Calculated results with some random noise added

4H-SiC, C–vacancy defect pair (C(Si)–V(Si)) | approximate HSE06 (remark: C_Si–v_Si can rearrange into a lower defect) | transition level above valence band (-1/-2) 2.52 eV
polar orthorhombic HfO2 [Pca21, No. 29], C–Y defect pair (C(O)–Y(Hf)) | approximate HSE06 | transition level above valence band (-1/-2) 3.3 eV
alpha-Al2O3, Si–vacancy defect pair (Si(Al)–V(Al)) | approximate HSE06 (remark: Si_Al–v_Al(-4) may not be converged; Si_Al–v_Al can rearrange into a lower defect) | transition level above valence band (-2/-4) 7.89 eV